Approximate values from a learned model.

* Lu2S3 [C2/m], N on S's site: ML-HSE06 (remark: further charges may be stable) acceptor ionization energy (0/1-) 0.3 eV
* stack of two PbAs₂Te₄ monolayers: ML-r²SCAN+rVV10 (remark: this method failed a lab check) work of separation W_sep 0.34 J m⁻²